A (132) slab of scheelite-type lithium gadolinium molybdate (I-4, #82) was studied in ML-r²SCAN, where its ionization potential equals 7.69 eV.

orthorhombic K3CuSe2 (Pnnm, #58) was studied in ML-r2SCAN+U, where its modulus of rigidity equals 7.3 GPa.

Within ML-r²SCAN, a neutral oxygen vacancy (VO) in monoclinic Rb3Sr2SbO6 (C2/m, #12) (O-rich) is found to have an E_form of 4.47 eV.

Within ML-r2SCAN with hybrid band edges, the GaN/Hf0.6Al0.4O1.1N0.47 interface (remark: a learned potential made the glass; this method failed a lab check) is found to have a conduction band discontinuity (barrier for electrons) of 1.40 eV.

rhombohedral Sr2FeAl3 (R-3m, #166) was studied in ML-r²SCAN, where its plasma frequency ωp equals 3.50 eV.

Within ML-r²SCAN, monoclinic Ca3InFe3 (C2/m, #12) is found to have a plasma frequency ωp of 1.94 eV.

Within ML-r²SCAN, a (010) slab of monoclinic Ag2FeTi2Se6 (C2/m, #12) (from the bulk band edges) is found to have an ionization potential of 5.34 eV.

The (310) surface of ThAuIn (F-43m) was studied in ML-GGA-PBEsol, where its surface energy equals 1.38 J/m².

Within ML-r²SCAN, orthorhombic BaBiF5 (Pbcm, #57) is found to have a me* of 1.12 m_e.

Within ML-r²SCAN, Pd4AuS (C2/c) is found to have an enthalpy of formation of -0.14 eV/atom.

Within ML-r2SCAN+rVV10, a (01-12) slab of rhombohedral KZrTcN4 (R-3m, #166) is found to have an ionization potential of 4.65 eV.

orthorhombic KLiThSe3 (Cmcm, #63) was studied in ML-r²SCAN, where its high-frequency dielectric constant ε∞ (r2SCAN) equals 4.92.